# Learned estimates of DFT results for materials that may not exist (not calculations)

Crystal & Space group & Functional & Energy of the lowest-lying plasmon [eV] \\
\hline
La2Pt7Mg & P-4m2 & ML-r2SCAN & 12 \\
Sc6Rh5Pd & Cmmm & ML-r2SCAN & 11 \\
Ba2Pd6SnAs & C2/m & ML-r2SCAN & 10 \\
LaRhPdGe2 & I-4m2 & ML-r2SCAN & 14 \\
Ac2CuAu3 & Fmmm & ML-r2SCAN & 11 \\
Zr5Mn4Ni6Sn2 & P4/mmm & ML-r2SCAN & 16 \\
Y2PdGe3 & Fmmm & ML-r2SCAN & 15 \\
Li3Ta4Ti3GaGe & Cm & ML-r2SCAN & 18 \\
ZrH & Pnma & ML-r2SCAN+rVV10 & 16 \\
YMgCaSn & Pmmm & ML-r2SCAN & 12 \\
Sc8Se & P-62m & ML-r2SCAN & 13 \\
Sc3NbOS & P21/m & ML-r2SCAN & 16 \\
V13Mn2 & P-1 & ML-r2SCAN & 11 \\
HfMg2Zn6 & P6/mmm & ML-r2SCAN & 13 \\
La2Si6SnAs & C2/m & ML-r2SCAN & 15 \\
Sc5PtAu4 & P4/mmm & ML-r2SCAN & 12 \\
La8RuPd2S & P2/m & ML-r2SCAN & 11 \\
Y3Sc3Al4Cu8Si4 & I4/mmm & ML-r2SCAN & 15 \\
TaNiP2 & P63/mmc & ML-r2SCAN & 22 \\
BaCr3PO9 & P3m1 & ML-r2SCAN+U & 2 \\
Ba2InBiP & P2_1/m & ML-r2SCAN+rVV10 & 10 \\
SrPt2Zn9 & I41/amd & ML-r2SCAN & 12 \\
Th3SnN2 & P6_3/mmc & ML-r2SCAN & 13 \\
Be2PdGa & Amm2 & ML-r2SCAN & 18 \\